Machine-learning estimates, not calculations

According to ML-r2SCAN+rVV10, a trigonal CdAs₂O₆(101̄0)/cubic KI(110) junction has an interfacial work of separation of 0.5 J/m^2.
According to ML-r2SCAN+rVV10, Al₂O₃(112̄0) (corundum type) covered by Mo(110) (remark: this method failed a lab check: a work of adhesion's change between two substrates) has an interfacial work of separation of 2.1 J/m^2.
According to ML-r2SCAN+rVV10, a cubic HoTl(100)/monoclinic AlNbO₄(201̄) junction (remark: this method failed a lab check: work of separation) has an interfacial work of separation of 2.3 J/m^2.
At the ML-r2SCAN+rVV10 level, a cubic PbSe(100)/cubic TbNiSb(110) junction shows an interfacial work of separation of 1.2 J/m^2.
At the ML-r2SCAN+rVV10 level, a trigonal CaMg₂N₂(0001)/hexagonal LaSeF(0001) junction shows an interfacial work of separation of 0.6 J/m^2.
At the ML-r2SCAN+rVV10 level, Pm-3m HfIr3(111) on Fm-3m Cu(100) shows an interfacial work of separation of 3.9 J/m^2.
At the ML-r2SCAN+rVV10 level, P63/mcm Ti5Si3(10-10) on R-3m RbTmO2(10-14) (remark: this method failed a lab check: work of separation) shows an interfacial work of separation of 1.9 J/m^2.
At the ML-r2SCAN+rVV10 level, a hexagonal Be(0001)/tetragonal GeO₂(100) junction (remark: this method failed a lab check: work of separation) shows an interfacial work of separation of 1.4 J/m^2.